Surrogate-model predictions

orthorhombic Rb₂Se₃ (010) on top of cubic MnSe (100)
functional: estimated r2SCAN+rVV10
work of separation: 0.56 J/m²

Pb (111)/HfN (110) stack
functional: estimated r2SCAN+rVV10
remark: this method has passed no lab check, and failed one on pairs that react
work of separation: 1.99 J/m²

cubic Y₂C₃ (100) on top of cubic Pb (100)
functional: estimated r2SCAN+rVV10
work of separation: 1.35 J/m²

trigonal PdTe₂ (0001) on top of cubic Ir (110)
functional: estimated r2SCAN+rVV10
work of separation: 2.69 J/m²

La (001)/Hf-terminated SrHfO₃ (010) stack
functional: estimated r2SCAN+rVV10
remark: this method failed a lab check: a work of adhesion's change between two substrates
work of separation: 1.57 J/m²

cubic NbC (100) on top of hexagonal Ta₂AlC (0001)
functional: estimated r2SCAN+rVV10
work of separation: 4.29 J/m²

tetragonal Mo₂N (001) on top of cubic SrZrO₃ (100)
functional: estimated r2SCAN+rVV10
remark: this method failed a lab check: work of separation
work of separation: 2.59 J/m²

P3112 V6C5(0001) on P63/mmc Al5C3N(0001)
functional: estimated r2SCAN+rVV10
remark: this method failed a lab check: work of separation
work of separation: 2.25 J/m²

cubic BaNbO₃ (100) on top of trigonal La₂O₃ (0001)
functional: estimated r2SCAN+rVV10
remark: this method failed a lab check: work of separation
work of separation: 1.34 J/m²

hexagonal WC (10-10) on top of tetragonal ZnGa₂S₄ (100)
functional: estimated r2SCAN+rVV10
remark: this method failed a lab check: work of separation
work of separation: 0.89 J/m²

cubic CoSi (110) on top of cubic ThSe (100)
functional: estimated r2SCAN+rVV10
work of separation: 2.39 J/m²

I4/mmm TaNi2(001) on P63mc MoN(10-10)
functional: estimated r2SCAN+rVV10
work of separation: 3.8 J/m²